Machine-learning estimates, not calculations

At the ML-estimated r2SCAN+rVV10 level, Fd-3m LaPt2(111) on P4/mmm CoPt(101) shows an ideal work of separation of 3.4 J m⁻².
According to ML-estimated r2SCAN+rVV10, P-3m1 Pr2O2Se(01-11) on P4/nmm LaOCl(001) has an ideal work of separation of 0.6 J m⁻².